Estimates, from a fitted model

For each compound: ML-estimated static dielectric constant ε(0); ML-estimated band gap [eV]; ML-estimated highest phonon frequency [wavenumbers]; ML-estimated Debye temperature θ_D [K]; ML-estimated elastic modulus E [GPa]
CuMo<sub>0.05</sub>W<sub>0.95</sub>O<sub>4</sub> | 14.5, 2.3, 930, 377, 150
K<sub>0.96</sub>Rb<sub>0.04</sub>ClO<sub>3</sub> | 5.0, 8.0, 968, 242, 21.4
LiAsCl<sub>6</sub> | 6.5, 2.8, 391, 206, 19.5
Ce<sub>3</sub>TiO<sub>8</sub> | 27.4, 2.9, 622, 450, 201
YbHfSbO6 | 16.7, 3.8, 807, 444, 213
orthorhombic Zr<sub>3</sub>PbO<sub>8</sub> [Pbcn, #60] | 25.0, 3.4, 724, 427, 170
YCeO<sub>3</sub> | 21.0, 3.0, 535, 421, 168
TiErO<sub>3</sub> | 14.8, 1.3, 642, 457, 196
Ba2V5S12 | 13.0, 1.0, 499, 259, 48.1
Rb2Y7H5O14 | 12.6, 5.6, 1965, 416, 118
Sc<sub>0.0375</sub>Ti<sub>0.2125</sub>Sn<sub>0.25</sub>Zr<sub>0.25</sub>Si<sub>0.25</sub>O<sub>2</sub> | 17.8, 3.8, 940, 583, 213
Ca<sub>2</sub>PrNbO<sub>6</sub> | 30.4, 3.9, 755, 470, 175
triclinic AlAgI<sub>4</sub>O<sub>12</sub> [P-1, #2] | 10.5, 3.2, 886, 253, 53
Cs<sub>5</sub>Hf<sub>2</sub>BrCl<sub>12</sub> | 7.2, 5.1, 325, 146, 19.7
CsZn2CoF7 | 7.1, 5.0, 539, 336, 75
Sr2HgH2I4 | 9.1, 3.7, 848, 123, 22.9
BaTi(GeO<sub>3</sub>)<sub>3</sub> | 12.3, 3.9, 940, 438, 127
CsFeO<sub>2</sub> | 12.7, 3.1, 708, 283, 64
Sm0.04Ir0.96Se1.95 | 18.6, 0.8, 263, 238, 113
BaSi(SeO<sub>3</sub>)<sub>3</sub> | 9.4, 5.2, 949, 327, 71
Sr3Cu2(IO2)2 | 10.4, 1.7, 555, 248, 72
NaSbO<sub>2</sub> | 9.8, 2.8, 634, 287, 51
PbTi0.34Hf0.66O3 | 205, 3.7, 771, 301, 124
Cd<sub>7</sub>P<sub>4</sub>H<sub>2</sub>Se<sub>1.95</sub>Ir<sub>0.05</sub>O<sub>22</sub> | 9.7, 4.5, 1684, 338, 78
Eu<sub>0.96</sub>Ba<sub>0.04</sub>O | 29.8, 1.1, 237, 341, 134
orthorhombic TiPt<sub>3</sub>O<sub>8</sub> [Pbcn, #60] | 16.1, 1.7, 780, 441, 243
tetragonal Sm<sub>2</sub>Ti<sub>2</sub>Se<sub>2</sub>O<sub>5</sub> [I4/mmm, #139] | 30.9, 1.3, 635, 350, 136
InBP<sub>2</sub> | 12.9, 1.8, 693, 428, 145
Ca<sub>1.7</sub>Sr<sub>0.3</sub>HfMoO<sub>6</sub> | 20.3, 1.3, 796, 503, 196
CBr | 4.06, 3.6, 1342, 168, 16.2
DyIrNbO6 | 18.8, 1.1, 810, 382, 170
Ba<sub>5</sub>P<sub>3</sub>IO<sub>12</sub> | 10.2, 5.2, 1114, 314, 75